Machine-learning estimates, not calculations

{"formula": "TiAl (101) on tetragonal zirconia-structured ZrO2 (101)", "xc": "surrogate r²SCAN+rVV10", "remark": "this method failed a lab check: a work of adhesion's change between two substrates", "work of separation (WoS) [J m-2]": 1.7}
{"formula": "P-3m1 TiSe2(0001) on Pmmm KAuO2(001)", "xc": "surrogate r²SCAN+rVV10", "remark": "this method failed a lab check: work of separation", "work of interfacial separation [J m-2]": 0.3}